Estimates for ideal, clean interfaces

ML-estimated r2SCAN+rVV10 gives Fd-3m YPt2(111) on P6/mmm ThNi2(10-11) an interfacial work of separation of 3.3 J m⁻². ML-estimated r2SCAN+rVV10 predicts that Cmc21 Ca3Ti2O7(100) on Fm-3m Rb2S(110) has an interfacial work of separation of 0.4 J m⁻². ML-estimated r2SCAN+rVV10 predicts that I4/mmm NbGa3(001) on P63/mmc Mg(0001) has an interfacial work of separation of 2.2 J m⁻². ML-estimated r2SCAN+rVV10 predicts that Ce(001)/NbN(110) (remark: this method has passed no lab check, and failed one on pairs that react) has an interfacial work of separation of 3.5 J m⁻². ML-estimated r2SCAN+rVV10 gives RbTmS2(10-14) deposited on BaTe3(100) an interfacial work of separation of 0.4 J m⁻². ML-estimated r2SCAN+rVV10 predicts that Be(0001)/TiSi(210) (remark: this method has passed no lab check, and failed one on pairs that react) has an interfacial work of separation of 2.7 J m⁻². ML-estimated r2SCAN+rVV10 predicts that V3Sn(100) deposited on Tc(0001) has an interfacial work of separation of 4.4 J m⁻². ML-estimated r2SCAN+rVV10 gives SrPd2(110) deposited on TlF(100) (remark: this method failed a lab check: work of separation) an interfacial work of separation of 1 J m⁻². ML-estimated r2SCAN+rVV10 predicts that Ba2In2O5(100) deposited on ZnSnAs2(100) has an interfacial work of separation of 3.1 J m⁻². ML-estimated r2SCAN+rVV10 predicts that TaN(11-20) (P-6m2) deposited on PbClF(001) (remark: this method failed a lab check: work of separation) has an interfacial work of separation of 1.2 J m⁻². ML-estimated r2SCAN+rVV10 predicts that Pd7Se2(10-1) deposited on LiCl(100) (remark: this method failed a lab check: work of separation) has an interfacial work of separation of 0.5 J m⁻². ML-estimated r2SCAN+rVV10 predicts that P-3m1 SiTe2(10-10) on Fd-3m LiGa(111) has an interfacial work of separation of 1.4 J m⁻². ML-estimated r2SCAN+rVV10 predicts that P4/mbm Mo3B2(201) on I41md NbAs(001) has an interfacial work of separation of 4.6 J m⁻². ML-estimated r2SCAN+rVV10 gives ZnSe(110) deposited on BaZrN2(001) an interfacial work of separation of 0.6 J m⁻². ML-estimated r2SCAN+rVV10 predicts that InGaAs2(112) [zincblende (110)] deposited on Cu2ZnSiTe4(110) has an interfacial work of separation of 0.7 J m⁻². ML-estimated r2SCAN+rVV10 gives Zr(0001)/polar orthorhombic hafnia-structured ZrO2(110) (remark: this method failed a lab check: a work of adhesion's change between two substrates) an interfacial work of separation of 2.5 J m⁻².